According to ML-r²SCAN+rVV10, TaSi2(10-11) [P6422] deposited on ScPd3(110) [Pm-3m] (remark: this method failed a lab check) has a separation work of 4.04 J/m².
At the ML-r²SCAN level, an YNi/GaAs(100) Schottky junction shows a specific interface energy γi of -1.36 J/m².
At the ML-r²SCAN level, MgZnVZr [P63mc, no. 186] shows an estimated band gap of 0.00 eV.
According to ML-r²SCAN+rVV10, the NbN(100)/ML arsenene contact has a rigid work of separation of 1.36 J/m².